| compound | symmetry | case | theory | remark | result |
|---|---|---|---|---|---|
| NaNbN2 | P-62m | - | ML-hybrid DFT (HSE06) | - | predicted band gap Eg 1.99 eV |
| Yb7Ta7B4C12 | Cm | - | ML-DFT (r2SCAN) | - | formation energy -0.57 eV atom⁻¹ |
| SrCuSi2Ge2O8 | P1 | (-314) surface | ML-DFT (r2SCAN) | - | specific surface energy 0.62 J m-2 |
| tricalcium tungstate | R-3 | hafnium dopant on a tungsten site (Hf_{W}), in the growth environment that most promotes this defect | ML-r2SCAN with HSE06 band edges | further charges may be stable | formation energy with the Fermi level at midgap 1.10 eV |
| Ba3Sr9Se2S10 | Pm | selenium on the sulfur site (Se_{S}), in the growth environment that most promotes this defect | ML-r2SCAN+rVV10 with HSE06 band edges | further charges may be stable | formation energy with the Fermi level at midgap 0.03 eV |
| melt-quenched amorphous Si0.43Ge0.28Na0.23B0.06Ox | - | - | ML-r2SCAN+rVV10 | a learned potential made the glass | dens. 2.85 g cm⁻³ |
| Ni3Si on 3C-SiC(001) | - | - | ML-DFT (r2SCAN) | - | interfacial energy γ 1.68 J m-2 |
| BaLaSnRuO6 | I-4 | neutral oxygen monovacancy (V_{O}), μ_O at the O-rich limit | ML-DFT (r2SCAN) | - | defect formation enthalpy ΔHf 4.07 eV |